Approximate values from a learned model for materials that may not exist (not first-principles results).

According to ML-r2SCAN meta-GGA, orthorhombic Sr$_{3}$GeS$_{4}$ (space group Pmmm) has a mean κ$_{lat}$ at room temperature with no phonon–isotope scattering (r2SCAN phonon BTE) of 2.01 W/(m K).

According to ML-r2SCAN meta-GGA, fergusonite-type YVO$_{4}$ (T = 300 K) has a lattice contribution to thermal conductivity in the isotopically pure limit of 5.7 W/(m K).

At the ML-r2SCAN meta-GGA level, CaZnTeS (space group P63mc) (at 300 K) shows a lattice contribution to thermal conductivity in the isotopically pure limit of 2.89 W/(m K).

According to ML-r²SCAN+rVV10, KCu2As (space group I41/amd) (at 300 K) has a lattice contribution to thermal conductivity in the isotopically pure limit of 1.74 W/(m K).

According to ML-r²SCAN+rVV10, rhombohedral Mg$_{2}$Hg$_{4}$H$_{4}$Br$_{3}$Cl (space group R$\bar{3}$m) (temperature: 300) has a mean κ$_{lat}$ at room temperature with no phonon–isotope scattering (r2SCAN phonon BTE) of 1.03 W/(m K).

According to ML-r²SCAN+rVV10, trigonal ordered MgSe$_{0.8}$S$_{0.2}$ (space group P3m1) (T = 300 K) has a lattice contribution to thermal conductivity in the isotopically pure limit of 15.0 W/(m K).

At the ML-r²SCAN+rVV10 level, orthorhombic Ba$_{2}$Al$_{4}$Te$_{8}$As$_{4}$Se$_{3}$ (space group Pccm) (T = 300 K) shows a lattice contribution to thermal conductivity in the isotopically pure limit of 0.76 W/(m K).

At the ML-r2SCAN meta-GGA level, tetragonal LiYMgWN$_{4}$ (space group I$\bar{4}$) (temperature: 300) shows a mean κ$_{lat}$ at room temperature with no phonon–isotope scattering (r2SCAN phonon BTE) of 9.1 W/(m K).

According to ML-r²SCAN+rVV10, orthorhombic Li$_{2}$TeO$_{4}$ (space group Pbcn) has a mean κ$_{lat}$ at room temperature with no phonon–isotope scattering (r2SCAN phonon BTE) of 3.9 W/(m K).

At the ML-r2SCAN meta-GGA level, tetragonal MgZn$_{2}$As$_{2}$ (space group P4$_{2}$/nmc) (T = 300 K) shows a lattice contribution to thermal conductivity in the isotopically pure limit of 1.61 W/(m K).

At the ML-r²SCAN+rVV10 level, CuCd2GaS4 (space group Pmn21) (at 300 K) shows a lattice contribution to thermal conductivity in the isotopically pure limit of 5.1 W/(m K).

At the ML-r2SCAN meta-GGA level, KSc(SO4)2 (space group P-3m1) (at 300 K) shows a lattice contribution to thermal conductivity in the isotopically pure limit of 1.31 W/(m K).

According to ML-r2SCAN meta-GGA, monoclinic Sm$_{4}$N$_{2}$S$_{3}$ (space group C2/m) (T = 300 K) has a lattice contribution to thermal conductivity in the isotopically pure limit of 7.2 W/(m K).

At the ML-r2SCAN meta-GGA level, V2W3O14 (space group Cm) shows a mean κ$_{lat}$ at room temperature with no phonon–isotope scattering (r2SCAN phonon BTE) of 3.11 W/(m K).

At the ML-r²SCAN+rVV10 level, cubic BiSI (space group F$\bar{4}$3m) (temperature: 300) shows a mean κ$_{lat}$ at room temperature with no phonon–isotope scattering (r2SCAN phonon BTE) of 0.89 W/(m K).

According to ML-r2SCAN meta-GGA, triclinic ordered Ba$_{0.5}$Sr$_{0.5}$ScBSe$_{4}$ (space group P$\bar{1}$) (T = 300 K) has a lattice contribution to thermal conductivity in the isotopically pure limit of 0.72 W/(m K).